Estimates from a network trained on simulations for possibly hypothetical materials (not simulated directly)

ML-r2SCAN meta-GGA run on ZnMg14CaO16 (P4/mmm, tetragonal) finished: stiffness matrix element C13 = 99 GPa
ML-r2SCAN meta-GGA run on calcium zinc oxysulfide (CaZnOS) (P63mc, hexagonal) finished: electron effective mass in the ab plane = 0.257 mₑ
ML-r2SCAN meta-GGA run on AlCu2Ir5 (I4/mmm, tetragonal) finished: absorptive part of the interband relative permittivity at 5 eV = 6.90
ML-r²SCAN+U run on AlCoMg30O32 (P4/mmm, tetragonal) finished: VB1–VB2 splitting in the spin channel of the VBM = 0.028 eV
ML-r2SCAN meta-GGA run on Au3Ag3GaZnSr2 (P2/m, monoclinic) finished: universal anisotropic index = 1.17
ML-r2SCAN meta-GGA run on AuCr2N (R-3m, rhombohedral) finished: volume = 12.3 Å³ per atom
ML-r2SCAN meta-GGA run on Na2O3 (R-3, rhombohedral) finished: bandgap pressure coefficient α_P = 9 meV/GPa
ML-r2SCAN meta-GGA run on Al2Ba3Si3 (Cmcm, orthorhombic) finished: total DOS at the Fermi energy = 0.349 per eV per atom
ML-r2SCAN meta-GGA run on Zr3Ba5 (Cmmm, orthorhombic) finished: stiffness matrix element C44 = 10.4 GPa
ML-r²SCAN+U run on MnZnF4 (P21/c, monoclinic) finished: magnon bandwidth = 3.0 meV
ML-r²SCAN+U run on Cs3Mo4O4(AsO4)3 (P1) finished: highest zone-center longitudinal optical phonon frequency = 885 cm^-1
ML-r2SCAN meta-GGA run on Ba3TaTiIr2O11 (P63/mmc) finished: absorptive part of the interband relative permittivity at 2 eV = 0.90
ML-r2SCAN meta-GGA run on Pd3RhAs4 (Pm, monoclinic) finished: cohesive energy of the solid = 4.05 eV/atom
ML-r2SCAN meta-GGA run on Ni10ScSr (Pmmm, orthorhombic) finished: ρλ along the worst axis = 14.4 ×10⁻¹⁶ Ω m²
ML-r²SCAN+rVV10 run on C6H8Mn3O10P2 (P21/c, monoclinic) finished: density-of-states mass m_d* for holes = 11.2 mₑ
ML-r2SCAN meta-GGA run on ZnSiSbP (P4mm), at 300 K finished: isochoric heat capacity per unit volume = 1.60 MJ/(m³ K)